ML estimates for real and hypothetical materials (not simulated directly):

ML-DFT (r2SCAN) predicts that cubic PrB6 [Pm-3m] has an elastic constant (C11) of 480 GPa. ML-DFT (r2SCAN) predicts that rhombohedral Sr4Ag3 [R-3] has a density of 4.6 g/cm³. ML-DFT (r2SCAN) predicts that tetragonal Sc3Ru4Ge [P4/mmm] has an interband ε2 (1.25 eV) of 10. ML-DFT (r2SCAN) predicts that CoNi [P3m1] has a largest atomic moment of 2.0 μB. ML-DFT (r2SCAN) predicts that orthorhombic Ti2Si2AsTe [Cmcm] has a Young's modulus of 149 GPa. ML-r²SCAN shifted to the HSE06 gap predicts that Mg3(BO3)(OH)2Cl [Pm] has a refractive index at long wavelengths of 1.60. ML-DFT (r2SCAN) gives Ti4IrO [P4/mmm] an elastic constant (C66) of 94 GPa. ML-DFT (r2SCAN) predicts that orthorhombic Sr3Ni2Sn3Rh10 [Amm2] has an interband ε2 (1 eV) of 45. ML-DFT (r2SCAN) predicts that triclinic Ba3SrTa2O9 [P-1] has a highest polar longitudinal frequency of 781 cm-1. ML-DFT (r2SCAN) predicts that tetragonal Ca2Pd4InSi3 [P-4m2] has an estimated band gap with spin-orbit coupling of 0.0 eV. ML-DFT (r2SCAN) gives Al2V2ZnNi9W [R-3m] a plasmonic quality −ε1/ε2 at 633 nm of 0.1. ML-DFT (r2SCAN) gives monoclinic Fe5Co9NiSi5 [P21] an interband ε2 (3 eV) of 15.